# Predictions of a model fitted to DFT for materials that may not exist

amorphous Bi53Zr47 oxide / ML-r2SCAN+rVV10 (remark: a learned potential made the glass) / formation energy -2.51 eV/atom
amorphous In23Te42Se35 (at.%) / ML-r2SCAN+rVV10 (remark: a learned potential made the glass) / formation energy -0.25 eV/atom
amorphous B58Fe35La7 oxide / ML-r2SCAN+rVV10 (remark: a learned potential made the glass) / formation energy -2.50 eV/atom
amorphous Ge10Se59S31 (at.%) / ML-r2SCAN+rVV10 (remark: a learned potential made the glass) / formation energy 0.01 eV/atom
amorphous Nb19Sn5Ge21Te55 (at.%) / ML-r2SCAN+rVV10 (remark: a learned potential made the glass) / formation energy -0.14 eV/atom
amorphous (HfO2)0.476(Al2O3)0.22(SrO)0.305 / ML-r2SCAN+rVV10 (remark: a learned potential made the glass) / formation energy -3.48 eV/atom
amorphous Ni56Nb14Si30 (at.%) / ML-DFT (r2SCAN) (remark: a learned potential made the glass) / formation energy -0.41 eV/atom
amorphous Si0.64B0.36O1.635N0.123 / ML-r2SCAN+rVV10 (remark: a learned potential made the glass) / formation energy -2.67 eV/atom
amorphous Co56Hf18Ni19Fe7 / ML-DFT (r2SCAN) (remark: a learned potential made the glass) / formation energy -0.08 eV/atom
amorphous Ge35Si61S4 (at.%) / ML-r2SCAN+rVV10 (remark: a learned potential made the glass) / formation energy 0.15 eV/atom
amorphous (Al2O3)0.54(In2O3)0.46 / ML-r2SCAN+rVV10 (remark: a learned potential made the glass) / formation energy -2.54 eV/atom
amorphous In49Sb36W15 oxide / ML-r2SCAN+rVV10 (remark: a learned potential made the glass) / formation energy -1.79 eV/atom
amorphous (SiO2)0.527(SrO)0.253(B2O3)0.099(TiO2)0.121 / ML-r2SCAN+rVV10 (remark: a learned potential made the glass) / formation energy -3.03 eV/atom
amorphous Al0.4Zr0.24Si0.25Hf0.11O0.72N0.72 / ML-r2SCAN+rVV10 (remark: a learned potential made the glass) / formation energy -2.31 eV/atom
amorphous (SiO2)0.409(SnO2)0.33(B2O3)0.136(WO3)0.125 / ML-r2SCAN+rVV10 (remark: a learned potential made the glass) / formation energy -2.35 eV/atom
amorphous Ta49Si44Sr7 oxynitride with 26% N / ML-r2SCAN+rVV10 (remark: a learned potential made the glass) / formation energy -2.49 eV/atom
amorphous Si0.64B0.18Al0.18O0.891N0.619 / ML-r2SCAN+rVV10 (remark: a learned potential made the glass) / formation energy -2.07 eV/atom
amorphous (HfO2)0.679(In2O3)0.212(ZnO)0.109 / ML-r2SCAN+rVV10 (remark: a learned potential made the glass) / formation energy -2.94 eV/atom
amorphous (GeO2)0.513(TeO2)0.462(La2O3)0.026 / ML-r2SCAN+rVV10 (remark: a learned potential made the glass) / formation energy -1.53 eV/atom
amorphous (TiO2)0.595(ZrO2)0.379(Lu2O3)0.026 / ML-r2SCAN+rVV10 (remark: a learned potential made the glass) / formation energy -3.48 eV/atom
amorphous (MgO)0.37(CaO)0.36(ZnO)0.27 / ML-r2SCAN+rVV10 (remark: a learned potential made the glass) / formation energy -2.55 eV/atom
amorphous Ge37Sn5Te58 / ML-r2SCAN+rVV10 (remark: a learned potential made the glass) / formation energy 0.04 eV/atom
amorphous (Al2O3)0.8(Ta2O5)0.2 / ML-r2SCAN+rVV10 (remark: a learned potential made the glass) / formation energy -3.17 eV/atom
amorphous Ge9Sb6Te77Se8 (at.%) / ML-r2SCAN+rVV10 (remark: a learned potential made the glass) / formation energy 0.07 eV/atom
amorphous (ZnO)0.46(GeO2)0.391(Ga2O3)0.149 / ML-r2SCAN+rVV10 (remark: a learned potential made the glass) / formation energy -1.76 eV/atom
amorphous Ta24Te54S22 (at.%) / ML-r2SCAN+rVV10 (remark: a learned potential made the glass) / formation energy -0.40 eV/atom
amorphous Al54Si41Co5 oxynitride with 39% N / ML-r2SCAN+rVV10 (remark: a learned potential made the glass) / formation energy -2.27 eV/atom
amorphous Ga2O3–In2O3 (61 mol% Ga2O3, 39 mol% In2O3) / ML-r2SCAN+rVV10 (remark: a learned potential made the glass) / formation energy -1.92 eV/atom
amorphous Si40N17O10H33 (at.%, density 1.978 g/cm³) / ML-r2SCAN+rVV10 (remark: a learned potential made the glass) / formation energy -0.68 eV/atom
amorphous Al60Sr27Si13 oxide / ML-r2SCAN+rVV10 (remark: a learned potential made the glass) / formation energy -3.25 eV/atom
amorphous P79B21 oxynitride with 11% N / ML-r2SCAN+rVV10 (remark: a learned potential made the glass) / formation energy -2.19 eV/atom
amorphous As67Mo26Sn7 oxide / ML-r2SCAN+rVV10 (remark: a learned potential made the glass) / formation energy -1.73 eV/atom